Calculated results with some random noise added

## cubic yttrium oxide, Al_Y-N_O
approximate DFT-HSE06 results
(2+/0) level relative to the valence band maximum: 2.65 eV

## beta-silicon nitride [P63/m], Ge_Si-V_N
approximate DFT-HSE06 results
(-/2-) level relative to the valence band maximum: 4.94 eV

## monoclinic ordered Hf0.5Zr0.5O2 [Pc], N_O-Y_Zr, an ordered alloy
approximate DFT-HSE06 results
(0/2-) level relative to the valence band maximum: 1.77 eV

## ferroelectric orthorhombic hafnium oxide, Ta_Hf-Y_Hf
approximate DFT-HSE06 results
(0/-) level relative to the valence band maximum: 4.94 eV